Compound  Space group  Functional  Surface energy [J/m²]
Ti3Ta2MoSi4(111) surface  Amm2, orthorhombic  ML-r²SCAN  2.41
Na3Rh2Ge13(10-11) surface  P-6m2, hexagonal  ML-PBEsol  0.73
Hf2Mn4Ga2B4C(101) surface  I4/mmm, tetragonal  ML-r²SCAN  2.21
BaYbMg3F10(10-1) surface  P2_1/c, monoclinic  ML-r²SCAN  0.56